Estimates, from a fitted model

# ML-estimated enthalpy of formation [eV atom⁻¹]; ML-estimated thermal conductivity λ [W/(cm K)]; ML-estimated Debye temperature [K]; ML-estimated bulk modulus [gigapascals]; ML-estimated volume per atom [Å³]
HoSb3 -0.63 0.15 190 57 27
NaLi2NdGe3N6 -0.66 0.035 500 110 12.2
Bi$_{4}$Nd$_{2}$O$_{8}$Se -2.06 0.011 260 77 17.2
LiPt5 -0.21 0.46 270 220 14.8
CeSn$_{2}$ -0.68 0.11 210 59 27
KClO$_{2}$F$_{2}$ -1.07 0.009 210 14 17.0
Ag$_{2}$Sb 0.01 0.25 190 73 20
Ni$_{0.995}$Al$_{0.005}$S -0.51 0.14 380 110 13.8